Values estimated by a neural network (not first-principles results)

## Hg₀.₅₆₂₅Zn₀.₄₃₇₅S₀.₅Se₀.₅/gallium arsenide interface, (001) orientation, at the in-plane lattice constant of GaAs
ML-HSE06 + SOC results
remark: this method failed a lab check
valence band step from GaAs to Hg₀.₅₆₂₅Zn₀.₄₃₇₅S₀.₅Se₀.₅: -0.5 eV

## gallium arsenide/Zn₀.₁₈₇₅Cd₀.₈₁₂₅S₀.₉₃₇₅Se₀.₀₆₂₅ interface, (001) orientation, at the in-plane lattice constant of InP
ML-HSE06 + SOC results
remark: this method failed a lab check
valence band step from Zn₀.₁₈₇₅Cd₀.₈₁₂₅S₀.₉₃₇₅Se₀.₀₆₂₅ to GaAs: 1.4 eV

## InGaSb (In fraction 0.5)/InAsSb (Sb fraction 0.125) interface, (001) orientation, at the in-plane lattice constant of In₀.₆₂₅Al₀.₃₇₅As
ML-HSE06 + SOC results
remark: this method failed a lab check
valence band step from InAs₀.₈₇₅Sb₀.₁₂₅ to In₀.₅Ga₀.₅Sb: 0.7 eV

## Si0.75Ge0.25/Si0.4375Ge0.5625 on Si(001)
ML-HSE06 + SOC results
remark: this method failed a lab check
valence band step from Si₀.₄₃₇₅Ge₀.₅₆₂₅ to Si₀.₇₅Ge₀.₂₅: -0.3 eV

## In0.375Ga0.625As0.25Sb0.75/Al0.4375Ga0.5625Sb on GaSb(001)
ML-HSE06 + SOC results
remark: this method failed a lab check
valence band step from Al₀.₄₃₇₅Ga₀.₅₆₂₅Sb to In₀.₃₇₅Ga₀.₆₂₅As₀.₂₅Sb₀.₇₅: 0.1 eV

## Zn0.25Cd0.75Te/Cd0.25Mg0.75Te on CdTe(001)
ML-HSE06 + SOC results
remark: this method failed a lab check
valence band step from Cd₀.₂₅Mg₀.₇₅Te to Zn₀.₂₅Cd₀.₇₅Te: 0.5 eV

## InGaAs (In fraction 0.5625)/Hg₀.₆₂₅Cd₀.₁₈₇₅Mg₀.₁₈₇₅S₀.₈₇₅Se₀.₁₂₅ interface, (001) orientation, at the in-plane lattice constant of In₀.₇₅Al₀.₂₅As
ML-HSE06 + SOC results
remark: this method failed a lab check
valence band step from Hg₀.₆₂₅Cd₀.₁₈₇₅Mg₀.₁₈₇₅S₀.₈₇₅Se₀.₁₂₅ to In₀.₅₆₂₅Ga₀.₄₃₇₅As: 0.8 eV

## AlGaAs (Al fraction 0.4375)/AlGaAs (Al fraction 0.6875) interface, (001) orientation, at the in-plane lattice constant of Al₀.₅Ga₀.₅P
ML-HSE06 + SOC results
remark: this method failed a lab check
valence band step from Al₀.₆₈₇₅Ga₀.₃₁₂₅As to Al₀.₄₃₇₅Ga₀.₅₆₂₅As: 0.2 eV

## In0.0625Al0.9375P/GaAs0.5625P0.4375 on AlP(001)
ML-HSE06 + SOC results
remark: this method failed a lab check
valence band step from GaAs₀.₅₆₂₅P₀.₄₃₇₅ to In₀.₀₆₂₅Al₀.₉₃₇₅P: -0.9 eV

## SiGe (Ge fraction 0.875)/Al₀.₇₅Ga₀.₂₅As₀.₈₇₅P₀.₁₂₅ interface, (001) orientation, at the in-plane lattice constant of In₀.₃₇₅Ga₀.₆₂₅As
ML-HSE06 + SOC results
remark: this method failed a lab check
valence band step from Al₀.₇₅Ga₀.₂₅As₀.₈₇₅P₀.₁₂₅ to Si₀.₁₂₅Ge₀.₈₇₅: 1.0 eV

## InGaP (In fraction 0.5)/AlGaAs (Al fraction 0.375) interface, (001) orientation, at the in-plane lattice constant of GaAs
ML-HSE06 + SOC results
remark: this method failed a lab check
valence band step from Al₀.₃₇₅Ga₀.₆₂₅As to In₀.₅Ga₀.₅P: -0.3 eV

## Hg₀.₅₆₂₅Cd₀.₄₃₇₅S₀.₂₅Se₀.₇₅/Cd₀.₈₇₅Mg₀.₁₂₅S₀.₄₃₇₅Se₀.₅₆₂₅ interface, (001) orientation, at the in-plane lattice constant of ZnTe
ML-HSE06 + SOC results
remark: this method failed a lab check
valence band step from Cd₀.₈₇₅Mg₀.₁₂₅S₀.₄₃₇₅Se₀.₅₆₂₅ to Hg₀.₅₆₂₅Cd₀.₄₃₇₅S₀.₂₅Se₀.₇₅: 0.4 eV

## AlGaAs (Al fraction 0.875)/aluminum phosphide interface, (001) orientation, at the in-plane lattice constant of GaAs
ML-HSE06 + SOC results
remark: this method failed a lab check
valence band step from AlP to Al₀.₈₇₅Ga₀.₁₂₅As: 0.4 eV

## In0.25Ga0.75N/Al0.6875Ga0.3125N on Al0.1875Ga0.8125N(10−10)
ML-HSE06 + SOC results
remark: this method failed a lab check
valence band step from Al₀.₆₈₇₅Ga₀.₃₁₂₅N to In₀.₂₅Ga₀.₇₅N: 0.7 eV

## gallium antimonide/zinc selenide interface, (001) orientation, at the in-plane lattice constant of GaAs
ML-HSE06 + SOC results
remark: this method failed a lab check
valence band step from ZnSe to GaSb: 2.0 eV

## Al0.3125Ga0.6875As/AlAs0.125P0.875 on AlAs(001)
ML-HSE06 + SOC results
remark: this method failed a lab check
valence band step from AlAs₀.₁₂₅P₀.₈₇₅ to Al₀.₃₁₂₅Ga₀.₆₈₇₅As: 0.7 eV

## In₀.₃₇₅Al₀.₆₂₅As₀.₁₈₇₅P₀.₈₁₂₅/Al₀.₁₂₅Ga₀.₈₇₅As₀.₈₁₂₅P₀.₁₈₇₅ interface, (001) orientation, at the in-plane lattice constant of GaAs
ML-HSE06 + SOC results
remark: this method failed a lab check
valence band step from Al₀.₁₂₅Ga₀.₈₇₅As₀.₈₁₂₅P₀.₁₈₇₅ to In₀.₃₇₅Al₀.₆₂₅As₀.₁₈₇₅P₀.₈₁₂₅: -0.6 eV

## In₀.₈₇₅Al₀.₁₂₅P₀.₉₃₇₅Sb₀.₀₆₂₅/Hg₀.₂₅Cd₀.₇₅S₀.₉₃₇₅Se₀.₀₆₂₅ interface, (001) orientation, at the in-plane lattice constant of GaAs
ML-HSE06 + SOC results
remark: this method failed a lab check
valence band step from Hg₀.₂₅Cd₀.₇₅S₀.₉₃₇₅Se₀.₀₆₂₅ to In₀.₈₇₅Al₀.₁₂₅P₀.₉₃₇₅Sb₀.₀₆₂₅: 0.9 eV

## In0.9375Ga0.0625As/GaAs on In0.9625Ga0.0375P(110)
ML-HSE06 + SOC results
remark: this method failed a lab check
valence band step from GaAs to In₀.₉₃₇₅Ga₀.₀₆₂₅As: 0.1 eV

## Al0.3125Ga0.6875As0.4375P0.5625/AlAs0.8125P0.1875 on Ge(110)
ML-HSE06 + SOC results
remark: this method failed a lab check
valence band step from AlAs₀.₈₁₂₅P₀.₁₈₇₅ to Al₀.₃₁₂₅Ga₀.₆₈₇₅As₀.₄₃₇₅P₀.₅₆₂₅: 0.3 eV

## In0.0625Al0.4375Ga0.5N/Al0.5625Ga0.4375N on AlN(10−10)
ML-HSE06 + SOC results
remark: this method failed a lab check
valence band step from Al₀.₅₆₂₅Ga₀.₄₃₇₅N to In₀.₀₆₂₅Al₀.₄₃₇₅Ga₀.₅N: 0.3 eV

## Zn₀.₈₇₅Mg₀.₁₂₅S₀.₄₃₇₅Se₀.₅₆₂₅/GaAsP (P fraction 0.0625) interface, (110) orientation, at the in-plane lattice constant of GaAs
ML-HSE06 + SOC results
remark: this method failed a lab check
valence band step from GaAs₀.₉₃₇₅P₀.₀₆₂₅ to Zn₀.₈₇₅Mg₀.₁₂₅S₀.₄₃₇₅Se₀.₅₆₂₅: -1.3 eV

## MgZnO (Mg fraction 0.0625)/AlGaN (Al fraction 0.875) interface, (101̄0) orientation, at the in-plane lattice constant of Al₀.₁₈₇₅Ga₀.₈₁₂₅N
ML-HSE06 + SOC results
remark: this method failed a lab check
valence band step from Al₀.₈₇₅Ga₀.₁₂₅N to Mg₀.₀₆₂₅Zn₀.₉₃₇₅O: 0.7 eV

## SiSn (Sn fraction 0.03125)/SiGe (Ge fraction 0.6875) interface, (001) orientation, at the in-plane lattice constant of Si₀.₅Ge₀.₅
ML-HSE06 + SOC results
remark: this method failed a lab check
valence band step from Si₀.₃₁₂₅Ge₀.₆₈₇₅ to Si₀.₉₆₈₇₅Sn₀.₀₃₁₂₅: -0.4 eV

## InGaAs (In fraction 0.5625)/Al₀.₆₈₇₅Ga₀.₃₁₂₅As₀.₆₂₅Sb₀.₃₇₅ interface, (001) orientation, at the in-plane lattice constant of InP
ML-HSE06 + SOC results
remark: this method failed a lab check
valence band step from Al₀.₆₈₇₅Ga₀.₃₁₂₅As₀.₆₂₅Sb₀.₃₇₅ to In₀.₅₆₂₅Ga₀.₄₃₇₅As: 0.0 eV

## Hg0.6875Zn0.3125Se/Hg0.25Zn0.375Mg0.375S0.4375Se0.5625 on InP(001)
ML-HSE06 + SOC results
remark: this method failed a lab check
valence band step from Hg₀.₂₅Zn₀.₃₇₅Mg₀.₃₇₅S₀.₄₃₇₅Se₀.₅₆₂₅ to Hg₀.₆₈₇₅Zn₀.₃₁₂₅Se: 0.6 eV

## In₀.₂₅Al₀.₇₅As₀.₄₃₇₅Sb₀.₅₆₂₅/AlGaSb (Al fraction 0.8125) interface, (001) orientation, at the in-plane lattice constant of In₀.₀₆₂₅Ga₀.₉₃₇₅Sb
ML-HSE06 + SOC results
remark: this method failed a lab check
valence band step from Al₀.₈₁₂₅Ga₀.₁₈₇₅Sb to In₀.₂₅Al₀.₇₅As₀.₄₃₇₅Sb₀.₅₆₂₅: -0.2 eV

## InGaP (In fraction 0.5)/Al₀.₈₁₂₅Ga₀.₁₈₇₅As₀.₁₈₇₅P₀.₈₁₂₅ interface, (001) orientation, at the in-plane lattice constant of Zn₀.₃₇₅Cd₀.₆₂₅Se
ML-HSE06 + SOC results
remark: this method failed a lab check
valence band step from Al₀.₈₁₂₅Ga₀.₁₈₇₅As₀.₁₈₇₅P₀.₈₁₂₅ to In₀.₅Ga₀.₅P: 0.2 eV

## GeSn (Sn fraction 0.0625)/InAlP (In fraction 0.875) interface, (001) orientation, at the in-plane lattice constant of GaAs
ML-HSE06 + SOC results
remark: this method failed a lab check
valence band step from In₀.₈₇₅Al₀.₁₂₅P to Ge₀.₉₃₇₅Sn₀.₀₆₂₅: 1.1 eV

## InAs/In0.125Al0.875As on GaAs0.3125Sb0.6875(001)
ML-HSE06 + SOC results
remark: this method failed a lab check
valence band step from In₀.₁₂₅Al₀.₈₇₅As to InAs: 0.3 eV

## Al0.6875Ga0.3125As0.25P0.625Sb0.125/Si on Si0.40625Ge0.59375(001)
ML-HSE06 + SOC results
remark: this method failed a lab check
valence band step from Si to Al₀.₆₈₇₅Ga₀.₃₁₂₅As₀.₂₅P₀.₆₂₅Sb₀.₁₂₅: -0.2 eV

## In₀.₁₈₇₅Ga₀.₈₁₂₅As₀.₆₂₅Sb₀.₃₇₅/In₀.₁₂₅Al₀.₆₈₇₅Ga₀.₁₈₇₅As₀.₁₂₅P₀.₈₇₅ interface, (001) orientation, at the in-plane lattice constant of GaAs
ML-HSE06 + SOC results
remark: this method failed a lab check
valence band step from In₀.₁₂₅Al₀.₆₈₇₅Ga₀.₁₈₇₅As₀.₁₂₅P₀.₈₇₅ to In₀.₁₈₇₅Ga₀.₈₁₂₅As₀.₆₂₅Sb₀.₃₇₅: 1.3 eV